These calculated values have been blurred a little, so none is exact

Calculations on a Si_C substitution beside a C atom occupying a Si site in 4H-SiC with approximate HSE06 yield a binding energy (positive if they attract) (Fermi level at mid-gap) of 2.62 eV.
Calculations on a complex of Ti at a Ga site and a vacant O site in beta-Ga2O3 (space group C2/m) with approximate HSE06 yield a binding energy (attraction positive) for Ti_Ga(0) + v_O(0) → Ti_Ga–v_O(0) of 0.01 eV.
Calculations on Al on Ga's site next to In on Ga's site in wurtzite GaN with approximate HSE06 yield a binding energy at E_F = the valence band's top of 0.18 eV.
With approximate HSE06, we obtain for C on O's site next to C on O's site in o-HfO2 (space group Pca21) (remark: C_O–C_O(+4) may not be converged; a level of C_O–C_O may be missing) a pair binding energy (C_O(+2) + C_O(+2) → C_O–C_O(+4)) of 5.01 eV.
Calculations on a complex of Pt substituting for Si and Sb substituting for Si in diamond cubic Si with approximate HSE06 yield a neutral binding energy of 0.5 eV.
With approximate HSE06, we obtain for Cl at an O site next to Sn in place of one Zn atom in wurtzite ZnO an association energy for Cl_O(+1) + Sn_Zn(+1) + e⁻ → Cl_O–Sn_Zn(+1) of -0.39 eV.
With approximate HSE06, we obtain for a titanium atom occupying a hafnium site beside substitutional lanthanum on the hafnium sublattice in HfZrO4 (space group Pc) (an ordered alloy) a reaction energy gain for La_Hf(-1) + Ti_Hf(-1) → La_Hf–Ti_Hf(-2) of -0.5 eV.
With approximate HSE06, we obtain for In on Ga's site next to Se on As's site in zinc-blende GaAs (space group F-43m) a binding energy of the pair in charge state +1 of 0.77 eV.
Calculations on the nearest-neighbour configuration of Al at a site normally held by Sn and the Nb_Sn substitutional defect in rutile SnO2 (space group P42/mnm) with approximate HSE06 yield a binding energy (Fermi level at mid-gap) of 0.82 eV.
Calculations on F on O's site next to Ti on Mg's site in rock-salt MgO with approximate HSE06 yield a binding energy (positive if they attract) (F_O(+1) + Ti_Mg(+2) → F_O–Ti_Mg(+3)) of -1.46 eV.